Estimates, from a fitted model

ML-estimated energy gap [eV]
RbSc(SO3)2: 5.47
Ag0.72Cu2.28PS4: 2.42
Cs2.9Na0.1Bi (#225): 0.54
Sr10Cd3Pt2N10: 0.89
AgInHfS4: 1.67
Ga0.95B0.05N: 3.40
Sr2MnW2S10: 1.88
RbWCl6: 1.48